Surrogate-model predictions

monoclinic HfO2 (space group P21/c), first-neighbour pair formed by Si occupying one O site and the Si-on-Hf substitution by estimated HSE06 => pair binding energy at total charge 0 2.59 eV
4H-SiC, interstitial C and Au substituting for C on neighbouring sites by ML-estimated HSE06 => binding energy of the -2 complex 1.91 eV